Output of a DFT surrogate for materials that may not exist

According to an ML model of a dielectric-dependent hybrid with spin–orbit coupling, Pb0.5Sr0.5TiO3/LaLu0.25Al0.75O3, strained to Ba0.5Sr0.5Zr0.25Sn0.75O3 (001) (remark: this method failed a lab check) has a hole barrier from the first layer into the second of 0.6 eV.
At the ML-r2SCAN with HSE06 band edges level, aluminum substituting for tin (AlSn) in monoclinic ordered MgSnAs1.5P0.5 (C2) (remark: further charges may be stable) shows a transition level above valence band (0/-1) of 0.0 eV.
At the ML-r2SCAN meta-GGA level, trigonal Au2MoMg17Ca (P-3m1) shows a shear modulus of 25 GPa.
At the ML-r2SCAN meta-GGA level, monoclinic VTiAgO6 (P21) shows a formation energy of -2.0 eV per atom.
According to ML-r2SCAN+rVV10, amorphous Ba68Pb21N11 oxide (remark: a learned potential made the glass) has a Young's modulus of 32 GPa.
According to ML-r2SCAN+rVV10, rhombohedral Bi6Cd3P2S17 (R3m) has a hole mass of 2.0 m_e.
According to ML-r2SCAN+rVV10 with HSE06 band edges, Cu3Au(111) in contact with diamond-structured carbon(111) has an electron barrier of 3.8 eV.
At the ML-r2SCAN meta-GGA level, monoclinic Sm2Gd4Re6B18Os3 (C2/c) shows a shear modulus of 147 GPa.
At the ML-RPBE level, a (010)-oriented monoclinic YFeSi2IrAu surface (Cm) shows an adsorption energy of C by RPBE of 2.3 eV.
According to ML-r2SCAN meta-GGA, MoRh/a-HfO2, with 7 O/nm² at the interface (remark: a learned potential made the glass) has a unrelaxed work of separation of 2.6 J/m².
At the ML-r2SCAN+U level, cubic ReCu3Si2F12 (Pa-3) shows a hole mass of 28 m_e.
According to ML-HSE06 hybrid DFT, rhombohedral Cr6NpCsSiTe12 (R-3m) has an estimated band gap of 0.0 eV.
According to ML-PBEsol with spin–orbit coupling, hexagonal Al3Nb6Ba2Ge4 (P63/mmc) has a phonon-limited resistivity at 300 K of 91 μΩ cm.
At the ML-r2SCAN meta-GGA level, orthorhombic LaSi5 (Immm) shows a plasma frequency of 5.6 eV.
According to ML-r2SCAN meta-GGA, a neutral Nb vacancy in AlNbO4 (Pnna) (Nb-rich) has a formation energy of 15.4 eV.
According to an ML model of the study of a defect (r2SCAN, against HSE06's band edges), interstitial hydrogen (H(i)) in calciotantite (Ta4CaO11) (remark: further charges may be stable) has a defect's formation energy in mid-gap, under the growth that favours it of 0.2 eV.
At the ML-r2SCAN+rVV10 level, triclinic Co3NbLiCsO8 (P1) shows an estimated band gap of 1.1 eV.
At the ML-r2SCAN+rVV10 level, Ta2Se/monolayer germanium monosulfide shows a unrelaxed work of separation of 0.3 J/m².
At the ML-r2SCAN on a learned potential's paths level, Ir migration by the vacancy mechanism in Sc2Ir5Ge (Pbam) (path: the easiest) shows a migration barrier of 2.4 eV.
At the ML-HSE06 hybrid DFT level, monoclinic V7PtMg32O40 (P2/m) shows an estimated band gap of 1.8 eV.
At the ML-r2SCAN+rVV10 with HSE06 band edges level, a film of iron diselenide (010) on gallium phosphide (110) shows a valence offset (film less substrate) of 0.3 eV.
At the ML-r2SCAN meta-GGA level, a neutral palladium vacancy (VPd) in hexagonal CuPdSc (P-62m) (μ_Pd at the Pd-rich limit) shows a formation energy of 1.9 eV.
At the ML-RPBE level, a (0001)-oriented trigonal SiSeS surface (P3m1) shows an adsorption energy of H by RPBE of 1.1 eV.
At the ML-DFT-LDA level, a (211)-oriented tetragonal CdPd2Ba2 surface (P4/mbm) shows a surface energy of 0.7 J/m².
At the ML-r2SCAN+rVV10 level, hexagonal BeHf6Sb2 (P-62m) shows a formation energy of -0.5 eV per atom.
According to ML-r2SCAN+U, monoclinic SnTi2CaO6 (P21/m) has a shear modulus of 73 GPa.
At the ML-r2SCAN+rVV10 level, K4SrMgSn2Te8 (P-1) shows an electron effective mass of 0.7 electron masses.
At the ML-HSE06 hybrid DFT level, orthorhombic MnLuCsO3 (Cmcm) shows an estimated band gap of 3.1 eV.
According to ML-r2SCAN with hybrid band edges, a film of a-Si0.7Ge0.3O2 on indium phosphide (remark: a learned potential made the glass; this method failed a lab check) has an electron barrier of 3.4 eV.
According to ML-HSE06 on a learned potential's paths, O migration by the vacancy mechanism in SrO (Fm-3m) (charge: -2, path: the easiest) has a migration barrier of 1.6 eV.
At the ML-r2SCAN+rVV10 level, R-3m RbSmS2(0001) on R-3m CaCN2(01-12) (remark: this method failed a lab check) shows a work of separation of 0.2 J/m².
At the ML-r2SCAN+rVV10 level, Ta2O5–P2O5–TeO2 glass (36.8 mol% Ta2O5, 23.2 mol% P2O5, 40 mol% TeO2) (remark: a learned potential made the glass) shows a Young's modulus of 67 GPa.